Machine-learning estimates, not calculations

Q: What does estimated HSE06 give for Ag on Si's site next to C on Si's site in zinc-blende SiGe (F-43m) (an ordered alloy)?
A: The pairing energy (isolated defects minus complex) for Ag_{Si}⁰ + C_{Si}⁰ → (Ag_{Si}–C_{Si})⁰ is 0.34 eV.

Task: estimate the ML-estimated HSE06 result for Sn on B's site next to Sr on B's site in h-BN (P63/mmc).
Answer: pairing energy (isolated defects minus complex) for Sn_{B}⁺ + Sr_{B}⁺ → (Sn_{B}–Sr_{B})²⁺ 0.51 eV

Task: estimate the ML-estimated HSE06 result for a vacancy of N next to interstitial Ga in wurtzite GaN (P63mc) (remark: shallow levels aren't counted).
Answer: (+/2+) thermodynamic transition level above the valence band edge 2.4 eV

Q: What does ML-estimated HSE06 give for Pt on Si's site next to interstitial Cr in diamond cubic Si (Fd-3m) (remark: shallow levels aren't counted)?
A: The (0/+) thermodynamic transition level above the valence band edge is 0.36 eV.